Rb$_{2}$Ag$_{2}$PaTe$_{6}$ (C2/m, monoclinic) / ML-r2SCAN+rVV10 / effective hole mass for density of states calculations: 4.5 m_0
K$_{2}$LiMnO$_{4}$ (P2/m, monoclinic) / ML-r²SCAN / effective hole mass for density of states calculations: 5.4 m_0